crystal	functional	remark	result
Ga₀.₅Al₀.₅As/In₀.₁₈₇₅Al₀.₈₁₂₅As₀.₈₁₂₅Sb₀.₁₈₇₅, coherently strained to (001)-oriented InP	ML-HSE06 with spin–orbit coupling	this method failed a lab check	conduction band offset Ec(In₀.₁₈₇₅Al₀.₈₁₂₅As₀.₈₁₂₅Sb₀.₁₈₇₅) − Ec(Al₀.₅Ga₀.₅As) 0.15 eV
Sn₀.₁₂₅Ge₀.₈₇₅/GaSb₀.₅₆₂₅As₀.₄₃₇₅, coherently strained to (110)-oriented GaSb	ML-HSE06 with spin–orbit coupling	this method failed a lab check	conduction band offset Ec(GaAs₀.₄₃₇₅Sb₀.₅₆₂₅) − Ec(Ge₀.₈₇₅Sn₀.₁₂₅) 0.48 eV
In₀.₆₂₅Al₀.₂₅Ga₀.₁₂₅As/AlAs, coherently strained to (001)-oriented InP	ML-HSE06 with spin–orbit coupling	this method failed a lab check	conduction band offset Ec(AlAs) − Ec(In₀.₆₂₅Al₀.₂₅Ga₀.₁₂₅As) 0.42 eV
In0.8125Ga0.1875As0.375P0.625/AlAs on GaAs(110)	ML-HSE06 with spin–orbit coupling	this method failed a lab check	conduction band offset Ec(AlAs) − Ec(In₀.₈₁₂₅Ga₀.₁₈₇₅As₀.₃₇₅P₀.₆₂₅) 0.33 eV